According to ML-r2SCAN, Sr4AgGa (C2/c) has a plasma frequency of 2.12 eV.
At the ML-r2SCAN level, Rb2CsSn9Sr6 (P6/mmm) shows a plasma energy in r2SCAN of 1.54 eV.
According to ML-r2SCAN, YScMn (I4/mmm) has a plasma frequency of 2.26 eV.
At the ML-r2SCAN level, Pt5Ag2Zn (I4/mmm) shows a plasma frequency of 4.65 eV.
At the ML-r2SCAN level, Au3TiTe4 (P-3m1) shows a plasma frequency of 2.57 eV.
According to ML-r2SCAN, Zr3Ta16Nb3Mo3Au2 (I4mm) has a plasma frequency of 4.37 eV.
According to ML-r2SCAN, SrHf2Zr4Ti (P4/mmm) has a plasma frequency of 3.10 eV.
According to ML-r2SCAN, GdV (P4/nmm) has a plasma frequency of 2.96 eV.
According to ML-r2SCAN, ZrGa2Si (Cmcm) has a plasma frequency of 4.06 eV.
At the ML-r2SCAN level, Sc4MgRu (Pmna) shows a plasma frequency of 1.74 eV.
At the ML-r2SCAN level, Y2SbO2 (I4/mmm) shows a plasma frequency of 4.80 eV.
At the ML-r2SCAN level, Ca2NiSn4Pd (R-3m) shows a plasma frequency of 4.54 eV.